These calculated values have been blurred a little, so none is exact

## wurtzite AlN (P63mc), complex of S substituting for N and substitutional Sc on the Al sublattice
approximate HSE06 results
binding energy when E_F lies at mid-gap: 0.02 eV